Machine-learning estimates, not calculations

formula & space group & case & functional & remark & result \\
\hline
HfSiO4 & I41/amd & C on Hf's site next to a vacancy of Si & ML-predicted HSE06 & shallow levels aren't counted & (2+/+) double donor level below the conduction band 6.75 eV \\
BN & F4̄3m & vacancy–Li complex (V(B)–Li(B)) & surrogate HSE06 & shallow levels aren't counted & (0/−) acceptor level below the conduction band 4.19 eV \\
monoclinic HfO₂ & P2₁/c & Mn–vacancy complex (Mnᵢ–V(O)) & surrogate HSE06 & shallow levels aren't counted & (+/0) donor level below the conduction band 1.61 eV \\
GaN & - & Ni–Be complex (Niᵢ–Beᵢ) & surrogate HSE06 & shallow levels aren't counted & (3+/2+) triple donor level below the conduction band 2.5 eV \\
beta-Ga2O3 & C2/m & Sc on Ga's site next to W on Ga's site & ML-estimated HSE06 & shallow levels aren't counted & (3+/2+) triple donor level below the conduction band 2.39 eV \\
3C-SiC & - & Si–Cl complex (Siᵢ–Clᵢ) & surrogate HSE06 & shallow levels aren't counted & (3+/+) transition level below the conduction band 1.37 eV \\
molybdenite (MoS₂) & P6₃/mmc & Nb–In complex (Nb(Mo)–In(Mo)) & estimated HSE06 & shallow levels aren't counted & (−/2−) double acceptor level below the conduction band 1.1 eV \\
2H-WS2 & P63/mmc & Al on W's site next to C on W's site & ML-predicted HSE06 & shallow levels aren't counted & (−/2−) double acceptor level below the conduction band 0.92 eV \\
theta-Al₂O₃ & - & vacancy–Nb complex (V(O)–Nb(Al)) & surrogate HSE06 & shallow levels aren't counted & (0/−) acceptor level below the conduction band 0.8 eV \\
GaAs & - & O–F complex (O(As)–F(As)) & ML-HSE06 & shallow levels aren't counted & (+/−) transition level below the conduction band 0.3 eV \\
Si & - & Co–Ag complex (Coᵢ–Ag(Si)) & ML-estimated HSE06 & shallow levels aren't counted & (0/−) acceptor level below the conduction band 0.34 eV \\
A-La₂O₃ & - & Na–Mo complex (Na(La)–Mo(La)) & surrogate HSE06 & shallow levels aren't counted & (+/0) donor level below the conduction band 2.74 eV \\
zinc-blende Si₀.₅Ge₀.₅ & - & K–K complex (Kᵢ–Kᵢ), chemically ordered alloy & estimated HSE06 & shallow levels aren't counted & (2+/0) transition level below the conduction band 0.1 eV \\
diamond-cubic Ge & Fd-3m & Al on Ge's site next to interstitial Fe & estimated HSE06 & shallow levels aren't counted & (+/0) donor level below the conduction band 0.71 eV \\
beta-Si₃N₄ & - & O–Mn complex (Oᵢ–Mnᵢ) & ML-HSE06 & shallow levels aren't counted & (2+/+) double donor level below the conduction band 4.98 eV \\
AlAs & - & N–Cl complex (Nᵢ–Cl(As)) & estimated HSE06 & shallow levels aren't counted & (0/−) acceptor level below the conduction band 0.24 eV \\
rutile SnO₂ & P4₂/mnm & Mn–As complex (Mnᵢ–As(Sn)) & surrogate HSE06 & shallow levels aren't counted & (5+/4+) transition level below the conduction band 2.55 eV \\
cubic Y₂O₃ & - & Be–Sr complex (Beᵢ–Sr(Y)) & ML-predicted HSE06 & shallow levels aren't counted & (2+/+) double donor level below the conduction band 5.61 eV \\
bixbyite In2O3 & Ia-3 & Ba on In's site next to Na on In's site & ML-estimated HSE06 & shallow levels aren't counted & (−/2−) double acceptor level below the conduction band 1.01 eV \\
ZnGaInO₄ & P2/m & Si–N complex (Si(Zn)–N(O)), chemically ordered alloy & ML-predicted HSE06 & shallow levels aren't counted & (2+/+) double donor level below the conduction band 2.19 eV \\
quartz (SiO₂) & P3₂21 & H–vacancy complex (Hᵢ–V(Si)) & ML-predicted HSE06 & shallow levels aren't counted & (0/−) acceptor level below the conduction band 4.66 eV \\
cuprite Cu₂O & - & Sr–Li complex (Sr(Cu)–Li(Cu)) & surrogate HSE06 & shallow levels aren't counted & (+/−) transition level below the conduction band 0.14 eV \\
cubic Sc₂O₃ & - & Si–Nb complex (Si(Sc)–Nb(Sc)) & surrogate HSE06 & shallow levels aren't counted & (+/−) transition level below the conduction band 0.85 eV \\
quartz-type GeO₂ & - & N–Cu complex (N(O)–Cu(Ge)) & estimated HSE06 & shallow levels aren't counted & (−/2−) double acceptor level below the conduction band 1.35 eV \\
zinc-blende GaSb & F-43m & I on Sb's site next to interstitial Ga & ML-estimated HSE06 & shallow levels aren't counted & (0/−) acceptor level below the conduction band 0 eV \\
ZnO & - & complex of vanadium in an interstitial position and an Ag substitutional on Zn & estimated HSE06 & shallow levels aren't counted & (2+/+) double donor level below the conduction band 0.71 eV \\
Si₂N₂O & Cmc2₁ & Cl–Cl complex (Clᵢ–Cl(N)) & ML-predicted HSE06 & shallow levels aren't counted & (−/3−) transition level below the conduction band 0.14 eV \\
monoclinic ZrO2 & P21/c & Ge on Zr's site next to I on O's site & ML-HSE06 & shallow levels aren't counted & (3+/+) transition level below the conduction band 4.49 eV \\
CaF2 & Fm-3m & I on F's site next to O on F's site & ML-estimated HSE06 & shallow levels aren't counted & (4+/3+) transition level below the conduction band 9.25 eV \\
zircon (ZrSiO₄) & - & W–Cu complex (W(Si)–Cu(Zr)) & ML-HSE06 & shallow levels aren't counted & (+/0) donor level below the conduction band 5.09 eV \\
AlN & - & Mn–P complex (Mnᵢ–P(Al)) & ML-estimated HSE06 & shallow levels aren't counted & (3+/2+) triple donor level below the conduction band 3.73 eV \\